Rough figures, taken from calculations and perturbed at random

* A-type lanthanum oxide, Zr–F complex (Zr_{La}–F_{O}): approximate HSE06 (remark: a level of F_O–Zr_La(-2) may be missing) double acceptor level (2-/1-) above E_v 5.76 eV
* zinc-blende AlAs (F-43m), Si on Al's site next to Te on As's site: approximate HSE06 transition level (0/2+) above E_v 0.76 eV
* 4H-SiC (P63mc), vanadium (V, which isn't a vacancy) on Si's site next to a vacancy of C: approximate HSE06 donor level (0/1+) above E_v 1.38 eV
* silicon-I, C–Al complex (C_{i}–Al_{Si}): approximate HSE06 (remark: Al_Si–C_i(+1) can rearrange into a lower defect; Al_Si–C_i can rearrange into a lower defect) donor level (0/1+) above E_v 0.34 eV
* C-type scandium oxide, vacancy–Mg complex (Vac_{Sc}–Mg_{Sc}): approximate HSE06 (remark: Mg_Sc–v_Sc(+2) can rearrange into a lower defect; the host may rearrange around Mg_Sc–v_Sc(+2); Mg_Sc–v_Sc(+1) can rearrange into a lower defect; the host may rearrange around Mg_Sc–v_Sc(+1)) double donor level (1+/2+) above E_v 0.1 eV
* monoclinic ordered Hf0.5Zr0.5O2 (Pc, no. 7), Sc–C complex (Sc_{Hf}–C_{O}), alloy in an ordered configuration: approximate HSE06 transition level (3-/1-) above E_v 3.65 eV
* fluorite calcium fluoride, H–Y complex (H_{i}–Y_{Ca}): approximate HSE06 (remark: Y_Ca–H_i(+2) is lower with its parts further apart) transition level (0/2+) above E_v 5.5 eV
* tungstenite (tungsten disulfide) (P63/mmc, no. 194), Cl–Cl complex (Cl_{S}–Cl_{S}): approximate HSE06 donor level (0/1+) above E_v 0.65 eV
* zinc-blende GaAs (F-43m), Ga on As's site next to Mg on Ga's site: approximate HSE06 double acceptor level (2-/1-) above E_v 1.4 eV
* β-Si3N4 (P63/m), C on Si's site: approximate HSE06 (remark: C_Si(-4) can rearrange into a lower defect; some electrons of C_Si(-4) may be the host's own; C_Si(-4) may not be converged) transition level (4-/2-) above E_v 5.39 eV
* cubic boron arsenide, Be–Be complex (Be_{B}–Be_{B}): approximate HSE06 double acceptor level (2-/1-) above E_v 0.5 eV
* sapphire (alumina), vacancy–Ca complex (Vac_{O}–Ca_{Al}): approximate HSE06 double donor level (1+/2+) above E_v 0.59 eV
* alpha-quartz germanium dioxide, N–Al complex (N_{O}–Al_{Ge}): approximate HSE06 double acceptor level (2-/1-) above E_v 4.61 eV
* monoclinic zirconia, F–Nb complex (F_{i}–Nb_{Zr}): approximate HSE06 (remark: Nb_Zr–F_i(+2) can rearrange into a lower defect; Nb_Zr–F_i(+2) is lower with its parts further apart; Nb_Zr–F_i can rearrange into a lower defect; the host may rearrange around Nb_Zr–F_i(+2)) double donor level (1+/2+) above E_v 0.14 eV
* cubic yttrium oxide, vacancy–F complex (Vac_{Y}–F_{O}): approximate HSE06 (remark: at or just beyond a band edge in HSE06) transition level (4-/2-) above E_v 5.91 eV
* o-hafnium oxide (Pca21, no. 29), vacancy–F complex (Vac_{O}–F_{O}): approximate HSE06 triple donor level (2+/3+) above E_v 3.94 eV
* h-boron nitride, C–B complex (C_{N}–B_{N}): approximate HSE06 donor level (0/1+) above E_v 1.52 eV
* 2H-MoS2 (P63/mmc), C on S's site next to C on S's site: approximate HSE06 double acceptor level (2-/1-) above E_v 1.02 eV
* monoclinic InGaZnO4 (IGZO) (P2/m, no. 10), H–vacancy complex (H_{i}–Vac_{Ga}), alloy in an ordered configuration: approximate HSE06 (remark: the host may rearrange around v_Ga–H_i(+1)) transition level (2-/1+) above E_v 1.42 eV
* wurtzite GaN (P63mc), C on Ga's site next to P on N's site: approximate HSE06 (remark: C_Ga–P_N(+5) may not be converged; C_Ga–P_N(+1) can rearrange into a lower defect; C_Ga–P_N can rearrange into a lower defect) transition level (1+/5+) above E_v 0.22 eV
* diamond-cubic germanium (Fd-3m, no. 227), Ga–Ga complex (Ga_{Ge}–Ga_{Ge}): approximate HSE06 (remark: Ga_Ge–Ga_Ge(-1) may not be converged) double acceptor level (2-/1-) above E_v 0.28 eV
* periclase (magnesium oxide), H–vacancy complex (H_{i}–Vac_{O}): approximate HSE06 (remark: the atom fills the vacancy) transition level (1+/3+) above E_v 1.08 eV
* zinc-blende SiGe (F-43m), C on Si's site next to P on Ge's site, an ordered alloy: approximate HSE06 (remark: C_Si–P_Ge(+1) can rearrange into a lower defect; C_Si–P_Ge(0) can rearrange into a lower defect) donor level (0/1+) above E_v 0.8 eV
* zircon (ZrSiO4), F–F complex (F_{O}–F_{O}): approximate HSE06 (remark: F_O–F_O(0) has rearranged away from the named sites; the host may rearrange around F_O–F_O(0); the host may rearrange around F_O–F_O(-1)) acceptor level (1-/0) above E_v 6.26 eV